Estimated by a model fitted to DFT

1. titanium nitride (001) in contact with zirconia(110) (polar orthorhombic hafnia structure): ML-r²SCAN+rVV10 (remark: this method failed a lab check: a work of adhesion's change between two substrates) ideal work of separation 1.32 J m-2
2. NaScO2(0001) (R-3m) on top of molybdenum disulfide (0001) (R3m): ML-r²SCAN+rVV10 ideal work of separation 0.43 J m-2
3. Nb3Pt(110) (Pm-3n) on top of molybdenum dioxide (100) (P42/mnm): ML-r²SCAN+rVV10 ideal work of separation 3.69 J m-2
4. zinc antimonate (100) (P42/mnm) on top of calcium sulfide (100) (Fm-3m): ML-r²SCAN+rVV10 ideal work of separation 0.69 J m-2
5. Pm-3m ScPt3(100) on Cmcm YSi(001): ML-r²SCAN+rVV10 ideal work of separation 3.64 J m-2
6. I4/m Ti4O5(001) on I4/mmm Ba2ZrO4(001): ML-r²SCAN+rVV10 (remark: this method failed a lab check: work of separation) ideal work of separation 1.29 J m-2
7. iridium(111) (Fm-3m) on top of Ba3SnO(111) (Pm-3m): ML-r²SCAN+rVV10 ideal work of separation 2.83 J m-2
8. AuSn(10-11) (P63/mmc) on top of calcium sulfate (100) (Cmcm): ML-r²SCAN+rVV10 (remark: this method failed a lab check: work of separation) ideal work of separation 0.35 J m-2
9. hafnium tritelluride (001) (P21/m) on top of Bi2Al4O9(010) (Pbam): ML-r²SCAN+rVV10 (remark: this method failed a lab check: work of separation) ideal work of separation 0.21 J m-2
10. gallium nitride (110) (F-43m) on top of osmium diantimonide (110) (Pnnm): ML-r²SCAN+rVV10 ideal work of separation 1.65 J m-2
11. Ir3Si(101) (I4/mcm) on top of iron platinum (001) (P4/mmm): ML-r²SCAN+rVV10 ideal work of separation 4.78 J m-2
12. krypton difluoride (101) (I4/mmm) on top of strontium metaantimonate (10-11) (P-31m): ML-r²SCAN+rVV10 ideal work of separation 0.58 J m-2
13. YGe(001) (Cmcm) on top of gold(100) (Fm-3m): ML-r²SCAN+rVV10 ideal work of separation 2.51 J m-2
14. vanadium monoboride (010) (Cmcm) on top of germanium(100) (Fd-3m): ML-r²SCAN+rVV10 (remark: this method failed a lab check: work of separation) ideal work of separation 3.26 J m-2
15. osmium diphosphide (101) (Pnnm) on top of strontium stannate (101) (Pnma): ML-r²SCAN+rVV10 ideal work of separation 1.99 J m-2
16. NbAu2(11-20) (P6/mmm) on top of sodium fluoride (100) (Fm-3m): ML-r²SCAN+rVV10 (remark: this method failed a lab check: work of separation) ideal work of separation 0.73 J m-2